Values estimated by a neural network for possibly hypothetical materials.

ML-r²SCAN+rVV10 predicts that tetragonal ZnH2 (space group P42/nmc) (at 300 K) has a median vg of heat-carrying phonons of 2.7 km s⁻¹.
ML-r2SCAN meta-GGA predicts that monoclinic Ba2LuF7 (space group P21/c) (at 300 K) has a median vg of heat-carrying phonons of 2.0 km s⁻¹.
ML-r²SCAN+U+rVV10 gives orthorhombic K3V2F9 (space group Immm) (at 300 K) a median vg of heat-carrying phonons of 2.2 km s⁻¹.
ML-r²SCAN+rVV10 gives hexagonal LiCaAs (space group P-6m2) (at 300 K) a median vg of heat-carrying phonons of 2.8 km s⁻¹.
ML-r²SCAN+U gives Rb2YPuO6 (space group Fm-3m) (at 300 K) a median vg of heat-carrying phonons of 2.8 km s⁻¹.
ML-r²SCAN+U+rVV10 predicts that orthorhombic Co3O7 (space group Pmmn) (at 300 K) has a median vg of heat-carrying phonons of 3.8 km s⁻¹.
ML-r2SCAN meta-GGA predicts that monoclinic SrGe7Se24 (space group C2/m) (at 300 K) has a median vg of heat-carrying phonons of 1.3 km s⁻¹.
ML-r²SCAN+U gives Ni2VO3(AsO4) (space group Cc) (at 300 K) a median vg of heat-carrying phonons of 3.2 km s⁻¹.
ML-r²SCAN+U gives Ba2CeTaO6 (space group C2/m) (at 300 K) a median vg of heat-carrying phonons of 2.1 km s⁻¹.
ML-r²SCAN+rVV10 predicts that rhombohedral K4MgP2 (space group R-3m) (at 300 K) has a median vg of heat-carrying phonons of 2.3 km s⁻¹.
ML-r²SCAN+rVV10 gives CdCoGe2Pt4S14 (space group P-1) (at 300 K) a median vg of heat-carrying phonons of 2.4 km s⁻¹.
ML-r²SCAN+U gives monoclinic LaNiAlO4 (space group C2/c) (at 300 K) a median vg of heat-carrying phonons of 3.1 km s⁻¹.
ML-r2SCAN meta-GGA predicts that triclinic Y3TaO7 (space group P1) (at 300 K) has a median vg of heat-carrying phonons of 3.3 km s⁻¹.
ML-r2SCAN meta-GGA predicts that Sb2O5 (space group C2/m) (at 300 K) has a median vg of heat-carrying phonons of 3.5 km s⁻¹.
ML-r2SCAN meta-GGA gives triclinic HoZnPO (space group P-1) (at 300 K) a median vg of heat-carrying phonons of 2.4 km s⁻¹.
ML-r2SCAN meta-GGA predicts that tetragonal SrGeSe2 (space group P-4n2) (at 300 K) has a median vg of heat-carrying phonons of 1.8 km s⁻¹.
ML-r2SCAN meta-GGA predicts that rhombohedral MgPt3(SeO4)6 (space group R3) (at 300 K) has a median vg of heat-carrying phonons of 2.2 km s⁻¹.
ML-r2SCAN meta-GGA gives triclinic Lu4Pt3O12 (space group P-1) (at 300 K) a median vg of heat-carrying phonons of 2.6 km s⁻¹.
ML-r²SCAN+rVV10 predicts that triclinic CdInGaTeSe3 (space group P1) (at 300 K) has a median vg of heat-carrying phonons of 1.7 km s⁻¹.
ML-r2SCAN meta-GGA predicts that CsCuHfSe2S (space group Cmcm) (at 300 K) has a median vg of heat-carrying phonons of 1.9 km s⁻¹.
ML-r²SCAN+rVV10 predicts that monoclinic BaSnTe2 (space group Pm) (at 300 K) has a median vg of heat-carrying phonons of 1.4 km s⁻¹.
ML-r2SCAN meta-GGA gives orthorhombic Ca2CuO3 (space group Immm) (at 300 K) a median vg of heat-carrying phonons of 3.9 km s⁻¹.
ML-r²SCAN+rVV10 predicts that orthorhombic Rb3HoAlBr9 (space group Immm) (at 300 K) has a median vg of heat-carrying phonons of 1.3 km s⁻¹.
ML-r2SCAN meta-GGA gives rhombohedral YAg3Se3 (space group R-3) (at 300 K) a median vg of heat-carrying phonons of 1.5 km s⁻¹.
ML-r2SCAN meta-GGA gives trigonal La2O3 (space group P-3m1) (at 300 K) a median vg of heat-carrying phonons of 2.9 km s⁻¹.
ML-r2SCAN meta-GGA gives trigonal ordered Ta0.5Nb1.5O5 (space group P3112) (at 300 K) a median vg of heat-carrying phonons of 2.8 km s⁻¹.
ML-r2SCAN meta-GGA predicts that tetragonal Ba3AlO4F (space group I4/mcm) (at 300 K) has a median vg of heat-carrying phonons of 2.2 km s⁻¹.
ML-r2SCAN meta-GGA predicts that triclinic NiCd(CO3)2 (space group P-1) (at 300 K) has a median vg of heat-carrying phonons of 2.9 km s⁻¹.
ML-r2SCAN meta-GGA predicts that orthorhombic CdSeO4 (space group Pmn21) (at 300 K) has a median vg of heat-carrying phonons of 1.9 km s⁻¹.
ML-r²SCAN+rVV10 predicts that Hf3ZrAgBi3Se13 (space group R-3m) (at 300 K) has a median vg of heat-carrying phonons of 1.5 km s⁻¹.
ML-r2SCAN meta-GGA gives monoclinic Na14Gd3V2P9O39 (space group Cc) (at 300 K) a median vg of heat-carrying phonons of 2.5 km s⁻¹.
ML-r2SCAN meta-GGA predicts that Y3LuTh4N4O8 (space group P1) (at 300 K) has a median vg of heat-carrying phonons of 2.7 km s⁻¹.